Estimates, from a fitted model

# ML-estimated a lattice parameter [ångströms]; ML-estimated Debye temperature [kelvin]; ML-estimated enthalpy of formation [eV per atom]
MgNi$_{3}$Ir [Pm$\bar{3}$m] 3.908 359 -0.18
Eu(MnPd)$_{2}$ [I4/mmm] 5.182 218 -0.50
Cr$_{1.91}$La$_{0.09}$O$_{3}$ [R$\bar{3}$c] 5.572 682 -2.4
Mg$_{2}$Rh$_{5}$AlB$_{2}$ [P4/mbm] 8.98 437 -0.70
Na4HgAs2 [R-3m] 5.067 204 -0.46
PmCd [Fm$\bar{3}$m] 3.969 195 -0.41
BaNiGe$_{3}$ [I4mm] 4.456 314 -0.50
NdRu4B3.88Si0.12 [I41/acd] 8.02 438 -0.47
YAu$_{3}$Al$_{7}$ [R$\bar{3}$c] 7.94 342 -0.50
Cs$_{3}$Mn$_{2}$Br$_{7}$ [I4/mmm] 6.38 130 -1.7
Er$_{0.48}$RhMg$_{4.52}$ [F$\bar{4}$3m] 10.89 328 -0.29
Ca$_{31}$Bi$_{20}$ [I4/mcm] 8.32 193 -1.0
Ba$_{3}$ZnPtO$_{6}$ [R$\bar{3}$c] 10.16 322 -2.2
C14KO40V18 [P-6m2] 6.31 521 -1.9
Ce$_{0.188}$La$_{0.752}$Ru$_{3}$B$_{2}$ [P6/mmm] 6.196 381 -0.45
NaSnO$_{4}$·3H$_{2}$O [P6$_{3}$mc] 8.28 398 -1.2
AlCuCrFeNi [Pm$\bar{3}$m] 3.540 387 -0.16
HfMoO [P4/nmm] 3.604 432 -1.8
Ni$_{2}$DyGa [Fm$\bar{3}$m] 5.879 287 -0.55
Gd7Ni3 [P63mc] 9.40 183 -0.26
Mg$_{2.25}$Cd$_{0.75}$Ir [P6$_{3}$/mmc] 6.235 260 -0.28
Sm$_{3}$YO [Pm$\bar{3}$m] 4.820 242 -1.3
SmFCr [P6$_{3}$/mmc] 4.155 322 -1.8
In$_{0.9}$Hg$_{0.1}$ [I4/mmm] 8.29 112 -0.05
CoSi$_{0.95}$Ge$_{0.05}$ [P2$_{1}$3] 4.848 613 -0.48
BaGa$_{4}$NiGe$_{2}$ [R$\bar{3}$m] 4.677 293 -0.44
BZnPO [R$\bar{3}$m] 3.780 505 -1.3
As2AuSe [P4/nmm] 4.269 184 -0.08
Bi$_{2}$RhS$_{4}$ [I4/mcm] 8.65 200 -0.40
TbMg$_{2}$Mn$_{9}$ [P6$_{3}$/mmc] 6.61 370 -0.07
PrB$_{2}$Pt$_{2}$Si [I4/mmm] 4.048 341 -0.78
Tm12Fe3.2Pb1.8 [I4/mmm] 10.13 199 -0.33